a crystalline Zr3NbN4/a-SiO2 gate stack was studied in ML-r2SCAN meta-GGA (remark: a learned potential made the glass; this method failed a lab check), where its effective work function of the metal on the dielectric equals 3.22 eV. Within ML-r2SCAN meta-GGA, a crystalline AuTc/a-HfO2 gate stack (remark: a learned potential made the glass; this method failed a lab check) is found to have an effective work function of the metal on the dielectric of 4.60 eV. crystalline WZrN2 on amorphous Al2O3 with 4.5 O/nm² between them was studied in ML-r2SCAN meta-GGA (remark: a learned potential made the glass; this method failed a lab check), where its effective work function of the metal on the dielectric equals 4.70 eV. a largely disordered La3Ir/a-ZrO2 gate stack was studied in ML-r2SCAN meta-GGA (remark: a learned potential made the glass; this method failed a lab check), where its effective work function of the metal on the dielectric equals 3.53 eV. a Mg3Sr/a-SiO2 gate stack was studied in ML-r2SCAN meta-GGA (remark: a learned potential made the glass; this method failed a lab check), where its effective work function of the metal on the dielectric equals 2.99 eV. Within ML-r2SCAN meta-GGA, crystalline Ru3Rh on amorphous Al2O3 with 4.5 O/nm² between them (remark: a learned potential made the glass; this method failed a lab check) is found to have an effective work function of the metal on the dielectric of 5.63 eV. TlW on amorphous ZrO2 with 7 O/nm² between them was studied in ML-r2SCAN meta-GGA (remark: a learned potential made the glass; this method failed a lab check), where its effective work function of the metal on the dielectric equals 4.65 eV. largely disordered CaTi on amorphous Al2O3 with 4.5 O/nm² between them was studied in ML-r2SCAN meta-GGA (remark: a learned potential made the glass; this method failed a lab check), where its effective work function of the metal on the dielectric equals 3.16 eV. an IrBa/a-SiO2 gate stack was studied in ML-r2SCAN meta-GGA (remark: a learned potential made the glass; this method failed a lab check), where its effective work function of the metal on the dielectric equals 2.84 eV. Within ML-r2SCAN meta-GGA, a Co3Ti/a-Al2O3 gate stack, with 2 interfacial O atoms per nm² (remark: a learned potential made the glass; this method failed a lab check) is found to have an effective work function of the metal on the dielectric of 4.35 eV. Within ML-r2SCAN meta-GGA, a crystalline TaZrC2/a-ZrO2 gate stack (remark: a learned potential made the glass; this method failed a lab check) is found to have an effective work function of the metal on the dielectric of 3.87 eV. a CdMo/a-HfO2 gate stack, with 2 interfacial O atoms per nm² was studied in ML-r2SCAN meta-GGA (remark: a learned potential made the glass; this method failed a lab check), where its effective work function of the metal on the dielectric equals 4.25 eV. Within ML-r2SCAN meta-GGA, a NbTa/a-HfO2 gate stack (remark: a learned potential made the glass; this method failed a lab check) is found to have an effective work function of the metal on the dielectric of 3.74 eV. Within ML-r2SCAN meta-GGA, a CaGa/a-Al2O3 gate stack, with 7 interfacial O atoms per nm² (remark: a learned potential made the glass; this method failed a lab check) is found to have an effective work function of the metal on the dielectric of 3.47 eV. Within ML-r2SCAN meta-GGA, a crystalline V3NbC4/a-ZrO2 gate stack, with 2 interfacial O atoms per nm² (remark: a learned potential made the glass; this method failed a lab check) is found to have an effective work function of the metal on the dielectric of 4.05 eV. Within ML-r2SCAN meta-GGA, a HfC/a-HfO2 gate stack (remark: a learned potential made the glass; this method failed a lab check) is found to have an effective work function of the metal on the dielectric of 4.34 eV. Within ML-r2SCAN meta-GGA, CoCr on amorphous HfSiO4 (remark: a learned potential made the glass; this method failed a lab check) is found to have an effective work function of the metal on the dielectric of 4.33 eV. Within ML-r2SCAN meta-GGA, a MnSn/a-ZrO2 gate stack (remark: a learned potential made the glass; this method failed a lab check) is found to have an effective work function of the metal on the dielectric of 4.38 eV. Within ML-r2SCAN meta-GGA, a crystalline Ti3HfN4/a-Al2O3 gate stack, with 4.5 interfacial O atoms per nm² (remark: a learned potential made the glass; this method failed a lab check) is found to have an effective work function of the metal on the dielectric of 5.09 eV. Within ML-r2SCAN meta-GGA, crystalline CdNb on amorphous HfO2 with 2 O/nm² between them (remark: a learned potential made the glass; this method failed a lab check) is found to have an effective work function of the metal on the dielectric of 3.91 eV. Within ML-r2SCAN meta-GGA, crystalline Mo3TiN4 on amorphous HfSiO4 with 7 O/nm² between them (remark: a learned potential made the glass; this method failed a lab check) is found to have an effective work function of the metal on the dielectric of 5.87 eV. Within ML-r2SCAN meta-GGA, crystalline Ga on amorphous Al2O3 with 7 O/nm² between them (remark: a learned potential made the glass; this method failed a lab check) is found to have an effective work function of the metal on the dielectric of 4.75 eV. a largely disordered VSr/a-HfO2 gate stack, with 7 interfacial O atoms per nm² was studied in ML-r2SCAN meta-GGA (remark: a learned potential made the glass; this method failed a lab check), where its effective work function of the metal on the dielectric equals 3.29 eV. crystalline Nb3HfN4 on amorphous ZrO2 with 4.5 O/nm² between them was studied in ML-r2SCAN meta-GGA (remark: a learned potential made the glass; this method failed a lab check), where its effective work function of the metal on the dielectric equals 4.56 eV.